Task: estimate the ML-r2SCAN result for C1 Ga1 W2 [R-3m].
Answer: product of resistivity and electron mean free path along the least favourable axis 18.4 ×10⁻¹⁶ Ω m²

Q: What does ML-r2SCAN give for Pd1 Si4 Zr1 [Pbam]?
A: The product of resistivity and electron mean free path along the least favourable axis is 48.9 ×10⁻¹⁶ Ω m².

Task: estimate the ML-r2SCAN result for Co5 Pd1 Zr4 [P4/mmm].
Answer: product of resistivity and electron mean free path along the least favourable axis 67 ×10⁻¹⁶ Ω m²

Q: What does ML-r2SCAN give for B2 Fe5 Mn1 W2 [P4/mbm]?
A: The product of resistivity and electron mean free path along the least favourable axis is 26.6 ×10⁻¹⁶ Ω m².

Q: What does ML-r2SCAN give for Ca2 Co2 La3 [C2/m]?
A: The product of resistivity and electron mean free path along the least favourable axis is 56 ×10⁻¹⁶ Ω m².

Task: estimate the ML-r2SCAN result for Al3 Mn3 Zn1 [Cm].
Answer: product of resistivity and electron mean free path along the least favourable axis 35.4 ×10⁻¹⁶ Ω m²

Task: estimate the ML-r2SCAN result for Bi4 Rh3 [C2/m].
Answer: product of resistivity and electron mean free path along the least favourable axis 22.6 ×10⁻¹⁶ Ω m²

Q: What does ML-r2SCAN give for Ir3 O12 Si2 Sn1 [Pmma]?
A: The product of resistivity and electron mean free path along the least favourable axis is 141 ×10⁻¹⁶ Ω m².

Task: estimate the ML-r2SCAN result for Ti2Ir3Bi2 [R3m].
Answer: product of resistivity and electron mean free path along the least favourable axis 35.5 ×10⁻¹⁶ Ω m²

Task: estimate the ML-r2SCAN result for As4 Nb1 [C2/c].
Answer: product of resistivity and electron mean free path along the least favourable axis 40.7 ×10⁻¹⁶ Ω m²

Task: estimate the ML-r2SCAN result for Y5WPd2 [Pbam].
Answer: product of resistivity and electron mean free path along the least favourable axis 39.3 ×10⁻¹⁶ Ω m²

Task: estimate the ML-r2SCAN result for Pd5 Zr1 [C2/m].
Answer: product of resistivity and electron mean free path along the least favourable axis 20.6 ×10⁻¹⁶ Ω m²

Q: What does ML-r2SCAN give for Ca8La3Sn6Pt17 [I-4]?
A: The product of resistivity and electron mean free path along the least favourable axis is 53 ×10⁻¹⁶ Ω m².

Task: estimate the ML-r2SCAN result for Al5 Pt10 Th1 [R-3c].
Answer: product of resistivity and electron mean free path along the least favourable axis 31.7 ×10⁻¹⁶ Ω m²

Task: estimate the ML-r2SCAN result for Rh1 Si4 Zr4 [C2/m].
Answer: product of resistivity and electron mean free path along the least favourable axis 25.2 ×10⁻¹⁶ Ω m²

Task: estimate the ML-r2SCAN result for LaPt2Al3 [P6/mmm].
Answer: product of resistivity and electron mean free path along the least favourable axis 14.3 ×10⁻¹⁶ Ω m²

Task: estimate the ML-r2SCAN result for CaAg12 [I4/mmm].
Answer: product of resistivity and electron mean free path along the least favourable axis 14.5 ×10⁻¹⁶ Ω m²

Task: estimate the ML-r2SCAN result for Fe2 Nb1 Zr1 [P4/mmm].
Answer: product of resistivity and electron mean free path along the least favourable axis 13.4 ×10⁻¹⁶ Ω m²

Task: estimate the ML-r2SCAN result for Ir12 Nb1 Sc3 Zn8 [P1].
Answer: product of resistivity and electron mean free path along the least favourable axis 18.5 ×10⁻¹⁶ Ω m²

Task: estimate the ML-r2SCAN result for Sn4 Zn1 [I4/mmm].
Answer: product of resistivity and electron mean free path along the least favourable axis 9.4 ×10⁻¹⁶ Ω m²

Q: What does ML-r2SCAN give for Sb1 Si1 Y2 [P2₁/m]?
A: The product of resistivity and electron mean free path along the least favourable axis is 52 ×10⁻¹⁶ Ω m².

Q: What does ML-r²SCAN+rVV10 give for Mg1 Nb1 S4 [P2/m]?
A: The product of resistivity and electron mean free path along the least favourable axis is 92 ×10⁻¹⁶ Ω m².

Task: estimate the ML-r2SCAN result for Al2 Fe1 Mg1 [P4/mmm].
Answer: product of resistivity and electron mean free path along the least favourable axis 24.6 ×10⁻¹⁶ Ω m²

Task: estimate the ML-r2SCAN result for Cr8 Cu3 Se16 Sn1 [R3m].
Answer: product of resistivity and electron mean free path along the least favourable axis 91 ×10⁻¹⁶ Ω m²